Machine-learning estimates, not calculations

We ran ML-estimated r²SCAN+rVV10 on the cubic PrN(100)/tetragonal Ba<sub>4</sub>Sb<sub>2</sub>O(001) interface and found that its work of separation is 0.65 J m⁻².
When the AlB2-type ThNi<sub>2</sub>(0001)/tetragonal Hf<sub>2</sub>Si(211) interface is calculated with ML-estimated r²SCAN+rVV10, the work of separation is 4.65 J m⁻².
When the cubic YP(100)/C49 ZrSi<sub>2</sub>(001) interface is calculated with ML-estimated r²SCAN+rVV10, the work of separation is 1.26 J m⁻².
When the tetragonal Pd<sub>4</sub>S(001)/cubic YZn(100) interface is calculated with ML-estimated r²SCAN+rVV10, the work of separation is 4.85 J m⁻².
We ran ML-estimated r²SCAN+rVV10 on P63/mcm Zr5Al3C(10-11) on P-3m1 TiTe2(0001) and found that its work of separation is 1.46 J m⁻².
We ran ML-estimated r²SCAN+rVV10 on I-42d CuInSe2(110) on P-62m SrP(10-10) and found that its work of separation is 1.06 J m⁻².
When the cubic InSb(100)/orthorhombic Na<sub>2</sub>PtO<sub>2</sub>(010) interface is calculated with ML-estimated r²SCAN+rVV10, the work of separation is 0.76 J m⁻².
We ran ML-estimated r²SCAN+rVV10 on the orthorhombic Ru<sub>5</sub>Si<sub>3</sub>(110)/rutile-type IrO<sub>2</sub>(100) interface and found that its work of separation is 3.22 J m⁻².